These calculated values have been blurred a little, so none is exact

## 4H-SiC [P6$_{3}$mc, no. 186], nitrogen–vacancy complex (N$_{C}$–V$_{C}$)
approximate HSE06 hybrid DFT results
trap level E$_{t}$ − E$_{v}$ (+2/+3): 1.27 eV

## hafnon (HfSiO$_{4}$), phosphorus–vacancy complex (P$_{Si}$–V$_{Si}$)
approximate HSE06 hybrid DFT results
remark: P_Si–v_Si(-3) may not be converged; P_Si–v_Si(-5) has rearranged away from the named sites; P_Si–v_Si(-5) may not be converged; P_Si–v_Si can rearrange into a lower defect
trap level E$_{t}$ − E$_{v}$ (−5/−3): 6.72 eV

## rutile SnO$_{2}$ [P4$_{2}$/mnm, no. 136], gallium–nitrogen complex (Ga$_{Sn}$–N$_{O}$)
approximate HSE06 hybrid DFT results
remark: Ga_Sn–N_O(+3) has rearranged away from the named sites; N_O(+4) may not be converged; the host may rearrange around N_O(+4)
complex binding energy (Ga$_{Sn}^{-1}$ + N$_{O}^{+4}$ ⇌ (Ga$_{Sn}$-N$_{O}$)$^{+3}$, energy released on pairing): 3.68 eV

## diamond cubic Si [Fd-3m], Pt on Si's site next to interstitial Si
approximate HSE06 hybrid DFT results
remark: Pt_Si–Si_i(+1) has rearranged away from the named sites; Pt_Si–Si_i(0) has rearranged away from the named sites
trap level E$_{t}$ − E$_{v}$ (0/+1): 0.07 eV

## β-Ga$_{2}$O$_{3}$ [C2/m, no. 12], indium–vacancy complex (In$_{Ga}$–V$_{Ga}$)
approximate HSE06 hybrid DFT results
remark: In_Ga–v_Ga(-3) may not be converged; In_Ga–v_Ga can rearrange into a lower defect; v_Ga can rearrange into a lower defect
complex binding energy (In$_{Ga}^{0}$ + V$_{Ga}^{-3}$ ⇌ (In$_{Ga}$-V$_{Ga}$)$^{-3}$, energy released on pairing): 0.15 eV

## ZnTe, hydrogen hopping between interstitial positions, q=+1
approximate HSE06 hybrid DFT results
E$_{mig}$ for 3D diffusion: 0.58 eV

## GaN, magnesium–lithium complex (Mg$_{Ga}$–Li$_{i}$)
approximate HSE06 hybrid DFT results
complex binding energy (Mg$_{Ga}^{-1}$ + Li$_{i}^{+1}$ ⇌ (Mg$_{Ga}$-Li$_{i}$)$^{0}$, energy released on pairing): 0.85 eV

## sapphire (Al$_{2}$O$_{3}$), vacancy–hydrogen complex (V$_{Al}$–H$_{i}$)
approximate HSE06 hybrid DFT results
remark: the host may rearrange around v_Al–H_i(+2); the host may rearrange around v_Al–H_i(+1)
trap level E$_{t}$ − E$_{v}$ (+1/+2): 0.41 eV

## LaAlO3 [R-3c], Mn migration by the interstitial mechanism, rhombohedral, charge 0, unpaired electrons: 1
approximate HSE06 hybrid DFT results
E$_{m}$ along [1 2 -1]: 1.5 eV

## m-HfO$_{2}$, carbon–strontium complex (C$_{O}$–Sr$_{Hf}$)
approximate HSE06 hybrid DFT results
remark: C_O–Sr_Hf(+4) may not be converged; the host may rearrange around C_O(+6); C_O(+6) may not be converged
complex binding energy (C$_{O}^{+6}$ + Sr$_{Hf}^{-2}$ ⇌ (C$_{O}$-Sr$_{Hf}$)$^{+4}$, energy released on pairing): 3.23 eV

## hexagonal La$_{2}$O$_{3}$ [P-3m1, no. 164], germanium–hafnium complex (Ge$_{La}$–Hf$_{La}$)
approximate HSE06 hybrid DFT results
remark: the host may rearrange around Ge_La–Hf_La(-2)
complex binding energy (E$_{F}$ at the CBM, energy released on pairing): 0.12 eV

## cubic Sc$_{2}$O$_{3}$ [Ia-3, no. 206], fluorine–fluorine complex (F$_{O}$–F$_{O}$)
approximate HSE06 hybrid DFT results
complex binding energy (F$_{O}^{0}$ + F$_{O}^{0}$ ⇌ (F$_{O}$-F$_{O}$)$^{0}$, energy released on pairing): 0.22 eV

## alpha-quartz SiO2 [P3221], Sn on Si's site next to interstitial O
approximate HSE06 hybrid DFT results
remark: the host may rearrange around Sn_Si–O_i(-1)
trap level E$_{t}$ − E$_{v}$ (−2/−1): 4.44 eV

## MgO, titanium–vacancy complex (Ti$_{Mg}$–V$_{O}$)
approximate HSE06 hybrid DFT results
remark: Ti_Mg–v_O(+4) may not be converged
complex binding energy (E$_{F}$ at the VBM, energy released on pairing): -1.81 eV

## h-BN, carbon–vacancy complex (C$_{B}$–V$_{B}$)
approximate HSE06 hybrid DFT results
remark: v_B can rearrange into a lower defect
complex binding energy (C$_{B}^{0}$ + V$_{B}^{-1}$ ⇌ (C$_{B}$-V$_{B}$)$^{-1}$, energy released on pairing): 2.88 eV

## AlAs, cobalt hopping between interstitial positions, q=+1, unpaired electrons: 2
approximate r2SCAN meta-GGA results
E$_{mig}$ for 3D diffusion: 0.99 eV

## ZrSiO$_{4}$ [I4$_{1}$/amd, no. 141], diffusion of the Cl$_{O}$-V$_{O}$ complex, zircon-type, q=+3
approximate r2SCAN meta-GGA results
E$_{mig}$ for 3D diffusion: 3.43 eV

## zinc-blende ZnS [F-43m], Ag on Zn's site next to a vacancy of S
approximate HSE06 hybrid DFT results
complex binding energy (neutral pair from neutral constituents, energy released on pairing): 1.79 eV

## 2H-WS$_{2}$ [P6$_{3}$/mmc, no. 194], carbon–nitrogen complex (C$_{S}$–N$_{S}$)
approximate HSE06 hybrid DFT results
complex binding energy (C$_{S}^{0}$ + N$_{S}^{-1}$ ⇌ (C$_{S}$-N$_{S}$)$^{-1}$, energy released on pairing): 0.89 eV

## wurtzite AlN [P63mc], Si on Al's site next to a vacancy of Al
approximate HSE06 hybrid DFT results
remark: v_Al can rearrange into a lower defect
complex binding energy (Si$_{Al}^{+1}$ + V$_{Al}^{-1}$ ⇌ (Si$_{Al}$-V$_{Al}$)$^{0}$, energy released on pairing): 1.36 eV

## cubic Y$_{2}$O$_{3}$ [Ia-3, no. 206], nitrogen–vacancy complex (N$_{O}$–V$_{O}$)
approximate HSE06 hybrid DFT results
complex binding energy (N$_{O}^{0}$ + V$_{O}^{+2}$ ⇌ (N$_{O}$-V$_{O}$)$^{+2}$, energy released on pairing): 0.29 eV

## InGaZnO$_{4}$ [P2/m, no. 10], fluorine–magnesium complex (F$_{O}$–Mg$_{Zn}$), ordered alloy structure
approximate HSE06 hybrid DFT results
complex binding energy (neutral pair from neutral constituents, energy released on pairing): 0.16 eV

## monoclinic ZrO$_{2}$ [P2$_{1}$/c, no. 14], calcium–calcium complex (Ca$_{Zr}$–Ca$_{Zr}$)
approximate HSE06 hybrid DFT results
remark: the host may rearrange around Ca_Zr–Ca_Zr(0); the host may rearrange around Ca_Zr–Ca_Zr(-1)
trap level E$_{t}$ − E$_{v}$ (−1/0): 0.72 eV

## GaSb, gallium–hydrogen complex (Ga$_{Sb}$–H$_{i}$)
approximate HSE06 hybrid DFT results
remark: Ga_Sb(0) may not be converged
complex binding energy (neutral pair from neutral constituents, energy released on pairing): 2.11 eV

## Cu$_{2}$O [Pn-3m, no. 224], sodium–hydrogen complex (Na$_{Cu}$–H$_{i}$)
approximate HSE06 hybrid DFT results
remark: Na_Cu–H_i(-1) is lower with its parts further apart
trap level E$_{t}$ − E$_{v}$ (−1/0): 1.12 eV

## β-Si$_{3}$N$_{4}$, aluminum–magnesium complex (Al$_{Si}$–Mg$_{Si}$)
approximate HSE06 hybrid DFT results
complex binding energy (Al$_{Si}^{-1}$ + Mg$_{Si}^{-2}$ ⇌ (Al$_{Si}$-Mg$_{Si}$)$^{-3}$, energy released on pairing): -1.26 eV

## alpha-SnO [P4/nmm, no. 129], potassium–potassium complex (K$_{Sn}$–K$_{Sn}$)
approximate HSE06 hybrid DFT results
complex binding energy (E$_{F}$ at the VBM, energy released on pairing): -0.69 eV

## CuAu-I ordered In$_{0.5}$Ga$_{0.5}$As [P-4m2, no. 115], carbon–silicon complex (C$_{As}$–Si$_{In}$), ordered alloy structure
approximate HSE06 hybrid DFT results
remark: C_As–Si_In(0) can rearrange into a lower defect
complex binding energy (neutral pair from neutral constituents, energy released on pairing): 1.27 eV

## ordered Hf$_{0.5}$Zr$_{0.5}$O$_{2}$ [Pc, no. 7], tungsten–vacancy complex (W$_{Hf}$–V$_{O}$), ordered alloy structure
approximate HSE06 hybrid DFT results
complex binding energy (W$_{Hf}^{+1}$ + V$_{O}^{+2}$ ⇌ (W$_{Hf}$-V$_{O}$)$^{+3}$, energy released on pairing): -0.07 eV

## Pt, diffusion of the In$_{Pt}$-V$_{Pt}$ complex
approximate r2SCAN meta-GGA results
E$_{mig}$ for 3D diffusion: 0.98 eV

## zinc-blende InP [F-43m], P on In's site next to Si on In's site
approximate HSE06 hybrid DFT results
complex binding energy (P$_{In}^{+2}$ + Si$_{In}^{+1}$ ⇌ (P$_{In}$-Si$_{In}$)$^{+3}$, energy released on pairing): -0.66 eV

## Rh, helium hopping between interstitial positions
approximate r2SCAN meta-GGA results
E$_{mig}$ for 3D diffusion: 0.6 eV